Predictions of a model fitted to DFT for possibly hypothetical materials.

[ML-r2SCAN+rVV10] Cd1 Fr1 Li1 Po2 in I-4m2, #119: Debye temperature = 130 K
[ML-r2SCAN] barium copper gold oxide (Ba4Cu3Au3O12) in C2, #5: Debye temperature = 284 K
[ML-r2SCAN+rVV10] strontium molybdenum nitride (Sr2MoN2) in R-3m, #166: Debye temperature = 254 K
[ML-r2SCAN] Sc2Ni3Zn in P63/mmc: Debye temperature = 412 K
[ML-r2SCAN] Ca2 O9 Si3 Sr1 in P-1, #2: Debye temperature = 525 K
[ML-r2SCAN+rVV10] scandium yttrium arsenide (Sc2YAs2) in P4/mbm, #127: Debye temperature = 392 K
[ML-r2SCAN] Hf-Ta-Ga-Ir compound Hf3Ta9Ga4Ir16 in Amm2, #38: Debye temperature = 324 K
[ML-r2SCAN] strontium cadmium oxide (SrCd2O3) in Immm, #71: Debye temperature = 360 K
[ML-r2SCAN] La-Mg-Pd compound LaMg2Pd in Cmcm, #63: Debye temperature = 255 K
[ML-r2SCAN] PtCr6Ge2 in P-62m: Debye temperature = 383 K
[ML-r2SCAN] palladium niobium sulfide (Pd2Nb9S6) in P-62m, #189: Debye temperature = 344 K
[ML-r2SCAN] Sr-Ni-Zn compound Sr2NiZn2 in C2/m, #12: Debye temperature = 194 K
[ML-r2SCAN] Ba1 Dy5 N9 O13 Si9 in C2/c, #15: Debye temperature = 511 K
[ML-r2SCAN] erbium cobalt germanide (Er2CoGe2) in C2/m, #12: Debye temperature = 324 K
[ML-r2SCAN] magnesium zinc molybdenum nitride (MgZnMo2N4) in P-3m1, #164: Debye temperature = 686 K
[ML-r2SCAN] K-Sn compound KSn in I41/acd, #142: Debye temperature = 163 K
[ML-r2SCAN] Cr3In3Fe8Ni6 in I4/m: Debye temperature = 373 K
[ML-r2SCAN+U] copper cadmium vanadium oxide (CuCdV4O12) in C2, #5: Debye temperature = 370 K
[ML-r2SCAN] Al1 Co2 Mn2 Ni2 Zn1 in P-4m2, #115: Debye temperature = 521 K
[ML-r2SCAN] nickel metavanadate in C2/c, #15: Debye temperature = 428 K
[ML-r2SCAN] Au4 Ge2 La7 Tm2 Y1 in Fm-3m, #225: Debye temperature = 174 K
[ML-r2SCAN] In4Mo3P5S3 in Fmmm: Debye temperature = 330 K
[ML-r2SCAN+rVV10] Ce6 La3 S2 Sb1 Te7 in Immm, #71: Debye temperature = 222 K
[ML-r2SCAN+rVV10] C8H8INO in P21/c, #14: Debye temperature = 235 K
[ML-r2SCAN] CaY2Pd3 in P4/mmm: Debye temperature = 251 K
[ML-r2SCAN] Al9 Ge3 Y1 in R32, #155: Debye temperature = 364 K
[ML-r2SCAN] Ge2 Hf1 O9 Sr3 in P21/c, #14: Debye temperature = 438 K
[ML-r2SCAN+rVV10] nickel chromium selenide (Ni2CrSe6) in C2/m, #12: Debye temperature = 193 K
[ML-r2SCAN] Ba-Mg-Ag-Au compound Ba10Mg8AgAu in R-3m, #166: Debye temperature = 152 K
[ML-r2SCAN+rVV10] Ga1 Ge1 Te2 in P4/mmm, #123: Debye temperature = 237 K
[ML-r2SCAN] Ti2Sn2WMoO14 in P-1: Debye temperature = 502 K
[ML-r2SCAN] copper(II) tantalate in C2/c, #15: Debye temperature = 415 K